Estimates for ideal, clean interfaces

a Li (110) (Im3̄m)/Pd₂Ge (112̄1) (P6̄2m) stack was studied in ML-estimated r2SCAN+rVV10, where its W_sep equals 2.17 J m-2.

P63/m Nb3Se4(10-10) on Fm-3m Cs2PtCl6(110) was studied in ML-estimated r2SCAN+rVV10 (remark: this method failed a lab check: work of separation), where its W_sep equals 0.98 J m-2.

a LaCu₂ (101̄1) (P6/mmm)/CuAu (001) (P4/mmm) stack was studied in ML-estimated r2SCAN+rVV10, where its W_sep equals 2.77 J m-2.

Within ML-estimated r2SCAN+rVV10, a Co (101̄1) (P6₃/mmc)/SrZnO₂ (001) (Pnma) stack (remark: this method failed a lab check: work of separation) is found to have a W_sep of 1.77 J m-2.